These calculated values have been blurred a little, so none is exact

Formula; Space group; Case; Method; Remark; Result
c-BN; -; magnesium-for-boron substitution; approximate HSE06; -; (0/-) thermodynamic transition level above the valence band edge 0.66 eV
monoclinic HfO2; -; scandium–scandium defect pair (Sc_Hf–Sc_Hf); approximate HSE06; -; E_bind for (Sc_Hf–Sc_Hf)^0 formed from Sc_Hf^0 + Sc_Hf^0 (positive = bound) 1.54 eV
hexagonal La2O3; #164; yttrium–hydrogen defect pair (Y_La–H_i); approximate HSE06; -; E_bind for (Y_La–H_i)^- formed from Y_La^0 + H_i^- (positive = bound) -0.02 eV
MgO; -; N_i diffusion, singly negative; approximate r2SCAN; -; migration barrier in all three dimensions 1.47 eV
2H-WS2; #194; nitrogen–niobium defect pair (N_S–Nb_W); approximate HSE06; -; E_bind for Fermi energy at mid-gap (positive = bound) -0.45 eV
AlN; -; hafnium–scandium defect pair (Hf_Al–Sc_Al); approximate HSE06; -; (0/-) thermodynamic transition level above the valence band edge 5.28 eV
cubic Sc2O3; #206; fluorine–zirconium defect pair (F_O–Zr_Sc); approximate HSE06; -; (+/0) thermodynamic transition level above the valence band edge 4.45 eV
rutile TiO2; P42/mnm; Ga on Ti's site next to a vacancy of O; approximate HSE06; sensitive to the host's soft mode; E_bind for Fermi energy at mid-gap (positive = bound) 0.45 eV
C; #227; aluminum–vacancy pair (Al_C–Vac_C); approximate HSE06; -; E_bind for Fermi energy at mid-gap (positive = bound) 6.22 eV
alpha-Al2O3; R-3c; Zn on Al's site next to a vacancy of Al; approximate HSE06; "Zn_Al–v_Al(-4) may not be converged; Zn_Al–v_Al can rearrange into a lower defect"; (3-/4-) thermodynamic transition level above the valence band edge 2.59 eV
zinc-blende CdTe; F-43m; Na on Cd's site next to Na on Cd's site; approximate HSE06; a lower state of Na_Cd–Na_Cd(0) may be missing; (0/2-) thermodynamic transition level above the valence band edge 0.76 eV
monoclinic ZrO2; #14; germanium–strontium defect pair (Ge_Zr–Sr_Zr); approximate HSE06; "the host may rearrange around Ge_Zr–Sr_Zr(+1); a lower state of Ge_Zr–Sr_Zr(+1) may be missing; the host may rearrange around Ge_Zr–Sr_Zr(0)"; (+/0) thermodynamic transition level above the valence band edge -0.06 eV
GeO2; P42/mnm; In migration by the vacancy mechanism, rutile, on Ge's site, paired with a vacancy of Ge, charge -5; approximate r2SCAN; The guest and the vacancy have formal charges of one sign, so they may repel, and be kept together only by the definition; migration barrier along [1 -1 0] 2.28 eV
GaN; -; calcium–fluorine defect pair (Ca_Ga–F_N); approximate HSE06; -; (+/-) thermodynamic transition level above the valence band edge 3.06 eV
rhombohedral perovskite LaAlO3; -; fluorine–nitrogen defect pair (F_O–N_O); approximate HSE06; -; E_bind for (F_O–N_O)^5+ formed from F_O^+ + N_O^4+ (positive = bound) 0 eV
4H-SiC; -; nitrogen–silicon defect pair (N_C–Si_C); approximate HSE06; at or just beyond a band edge in HSE06; (2+/+) thermodynamic transition level above the valence band edge -0.52 eV
α-quartz SiO2; P3221; Ge on Si's site next to interstitial O; approximate HSE06; -; E_bind for (Ge_Si–O_i)^2+ formed from Ge_Si^0 + O_i^+ + h⁺ (positive = bound) 0.87 eV
diamond cubic Si; Fd-3m; Sn on Si's site next to interstitial H; approximate HSE06; -; E_bind for (Sn_Si–H_i)^- formed from Sn_Si^0 + H_i^- (positive = bound) -0.06 eV
GaAs; -; Zn_i diffusion, net charge 0; approximate r2SCAN; -; migration barrier in all three dimensions 1.56 eV
fluorite-type CoSi2; -; Vac_Co-mediated In_Co diffusion; approximate r2SCAN; -; migration barrier in all three dimensions 2.98 eV
Si2N2O; Cmc21; O on N's site next to interstitial H; approximate HSE06; O_N–H_i(+2) is lower with its parts further apart; E_bind for (O_N–H_i)^2+ formed from O_N^+ + H_i^+ (positive = bound) -1.38 eV
α-SnO; #129; tin divacancy (Vac_Sn–Vac_Sn); approximate HSE06; v_Sn–v_Sn(-4) may not be converged; E_bind for (Vac_Sn–Vac_Sn)^4- formed from Vac_Sn^2- + Vac_Sn^2- (positive = bound) -0.67 eV
zircon-type ZrSiO4; -; nitrogen–nitrogen defect pair (N_O–N_O); approximate HSE06; the host may rearrange around N_O–N_O(+3); E_bind for (N_O–N_O)^3+ formed from N_O^+ + N_O^2+ (positive = bound) 3.8 eV
beta-Si3N4; -; phosphorus–phosphorus defect pair (P_Si–P_Si); approximate HSE06; -; E_bind for (P_Si–P_Si)^2- formed from P_Si^- + P_Si^- (positive = bound) 0.51 eV